Machine-learning estimates

According to ML-DFT (r2SCAN), rhombohedral Ca₁₆Al₆Si₁₇ (space group R32) has an elastic constant (C11) of 116 GPa.
According to ML-r2SCAN+rVV10, triclinic MnP₂N₈ (space group P-1) has an estimated least direct gap slope with log volume of -0.24 eV.
At the ML-DFT (r2SCAN) level, tetragonal Nb₂ZrIrN (space group P4/mmm) shows a resistivity times mean free path along best axis of 9.0 ×10⁻¹⁶ Ω m².
According to ML-r2SCAN+rVV10, tetragonal Mg₂In₈Ir₅Rh (space group I4/mcm) has an interband ε2 (0.75 eV) of 36.9.
At the ML-DFT (r2SCAN) level, rhombohedral Mo₃V₈Al (space group R3m) shows a unscreened plasma energy of free electrons of 3.13 eV.
At the ML-DFT (r2SCAN) level, monoclinic YCo₂F₆ (space group C2/m) shows a mean phonon frequency of 245 cm-1.
According to ML-r2SCAN+rVV10, orthorhombic Ta₆W₅Rh (space group Immm) has a least unscreened plasma energy over polarisations of 5.05 eV.
At the ML-r2SCAN+rVV10 shifted to the HSE06 gap level, trigonal Al₂SeS₂ (space group P-3m1) shows a birefringence at 589 nm of 0.109.